Output of a DFT surrogate for known or invented materials (not calculations):

tetragonal MnAg₂SiS₄ [No. 121] by ML-r2SCAN meta-GGA => Pugh's ratio B/G 3.85
cubic Au₃Pd₁₉Mo₃Fe₅ [No. 218] by ML-r2SCAN meta-GGA => Pugh's ratio B/G 2.88
cubic hafnium trialuminide [No. 221] by ML-r2SCAN meta-GGA => Pugh's ratio B/G 1.61
NaBrO3 [R3m] by ML-r2SCAN meta-GGA => Pugh's ratio B/G 1.75
monoclinic Bi₂Zr₅ [No. 12] by ML-r2SCAN meta-GGA => Pugh's ratio B/G 2.36
monoclinic Sc₈Se₃O₄ [No. 12] by ML-r2SCAN meta-GGA => Pugh's ratio B/G 1.84
cubic Zn₂AuLi [No. 225] by ML-r2SCAN meta-GGA => Pugh's ratio B/G 3.37
K2Li2UTe4 [C2/m] by ML-r2SCAN meta-GGA => Pugh's ratio B/G 1.64
tetragonal Os₂GaAlTi₄ [No. 75] by ML-r2SCAN meta-GGA => Pugh's ratio B/G 2.05
Zr4N7Ge6 [Im-3m] by ML-r2SCAN meta-GGA => Pugh's ratio B/G 2.10
Ca5PtAu4 [P4/mmm] by ML-r2SCAN meta-GGA => Pugh's ratio B/G 2.48
Os3H14Cl5N [P-31c] by ML-r2SCAN+rVV10 => Pugh's ratio B/G 2.23
orthorhombic Al₅Cr₃ [No. 38] by ML-r2SCAN meta-GGA => Pugh's ratio B/G 1.237
cubic Pd₂LaCa [No. 225] by ML-r2SCAN meta-GGA => Pugh's ratio B/G 3.03
BaFe2SbP [I4mm] by ML-r2SCAN meta-GGA => Pugh's ratio B/G 1.63
MgInFePd4 [Pm] by ML-r2SCAN meta-GGA => Pugh's ratio B/G 3.32
monoclinic SnTi₃Sr₄Se₃O₉ [No. 12] by ML-r2SCAN meta-GGA => Pugh's ratio B/G 1.78
hexagonal Ta₂GeC [No. 194] by ML-r2SCAN meta-GGA => Pugh's ratio B/G 1.96
tetragonal Hg₂GeSiP₄ [No. 82] by ML-r2SCAN meta-GGA => Pugh's ratio B/G 1.88
hexagonal Pt₃Mg₆Sr₂ [No. 189] by ML-r2SCAN meta-GGA => Pugh's ratio B/G 2.36
monoclinic Ag₈Mg₇RaF₂₄ [No. 12] by ML-r2SCAN meta-GGA => Pugh's ratio B/G 2.94
orthorhombic Sn₃InAu₄ [No. 47] by ML-r2SCAN meta-GGA => Pugh's ratio B/G 5.97
cubic ZnRhRuZr [No. 216] by ML-r2SCAN meta-GGA => Pugh's ratio B/G 2.69
SrPt4Ru6 [P-6m2] by ML-r2SCAN meta-GGA => Pugh's ratio B/G 2.42
monoclinic CoHo₂Si₂ [No. 12] by ML-r2SCAN meta-GGA => Pugh's ratio B/G 1.43
hexagonal Al₃RuSc₃Ge₂ [No. 189] by ML-r2SCAN meta-GGA => Pugh's ratio B/G 1.41
AlTi4In5 [P4/mmm] by ML-r2SCAN meta-GGA => Pugh's ratio B/G 1.61
monoclinic PdMg₃Si₃ [No. 12] by ML-r2SCAN meta-GGA => Pugh's ratio B/G 2.23
tetragonal germanium tetrafluoride [No. 136] by ML-r2SCAN+U+rVV10 => Pugh's ratio B/G 1.55
CoPtZn4Au2 [P-6m2] by ML-r2SCAN meta-GGA => Pugh's ratio B/G 4.18
orthorhombic AlTi₂ScHf₂ [No. 65] by ML-r2SCAN meta-GGA => Pugh's ratio B/G 1.94
Ca3Nb12GaBiPd [P4/mmm] by ML-r2SCAN meta-GGA => Pugh's ratio B/G 2.41